Surrogate-model predictions (not first-principles results).

We ran ML-DFT-r2SCAN on Ba2HfTi7Al10Ag14 (R-3m) and found that its formation energy is -0.21 eV per atom. We ran ML-DFT-r2SCAN on Pa2UTa3C6 (P6_3/mcm) and found that its formation energy is -0.63 eV per atom. We ran ML-r2SCAN+rVV10 on PrWThN3 (Imm2) and found that its formation energy is -1.44 eV per atom. We ran ML-DFT-r2SCAN on CrCoSi (Pnma) and found that its formation energy is -0.39 eV per atom.